Surrogate-model predictions

{"compound": "Ag(110) on InGaN2(100) [wurtzite (11-20)]", "method": "ML-r2SCAN+rVV10", "remark": "this method failed a lab check: work of separation", "work of separation [J/m²]": 1.44}
{"compound": "Pd(100) on MoC(11-20)", "method": "ML-r2SCAN+rVV10", "work of separation [J/m²]": 4.6}
{"compound": "ErMg(110) on DyCl3(021)", "method": "ML-r2SCAN+rVV10", "remark": "this method failed a lab check: work of separation", "work of separation [J/m²]": 1.46}
{"compound": "HgIn(10-14) on V2B3(010)", "method": "ML-r2SCAN+rVV10", "work of separation [J/m²]": 2.78}
{"compound": "PtGe(001) on SrAl4O7(100)", "method": "ML-r2SCAN+rVV10", "remark": "this method failed a lab check: work of separation", "work of separation [J/m²]": 0.68}
{"compound": "Fe(111) on YGe3(001)", "method": "ML-r2SCAN+rVV10", "work of separation [J/m²]": 3.6}
{"compound": "P-6m2 WN(10-10) on R3m NiS(02-21)", "method": "ML-r2SCAN+rVV10", "work of separation [J/m²]": 0.83}
{"compound": "Ta5N6(0001) on ScB2(10-11)", "method": "ML-r2SCAN+rVV10", "work of separation [J/m²]": 3.03}
{"compound": "Nb3Sn(111) on bcc W(111)", "method": "ML-r2SCAN+rVV10", "work of separation [J/m²]": 5.85}
{"compound": "B13C2(01-15) on ScSb(100)", "method": "ML-r2SCAN+rVV10", "work of separation [J/m²]": 2.03}
{"compound": "R-3c Ni3C(01-12) on Pm-3m ScPt(110)", "method": "ML-r2SCAN+rVV10", "work of separation [J/m²]": 3.71}
{"compound": "Co2MnSi(111) on Sr3GaN3(0001)", "method": "ML-r2SCAN+rVV10", "remark": "this method failed a lab check: work of separation", "work of separation [J/m²]": 2.51}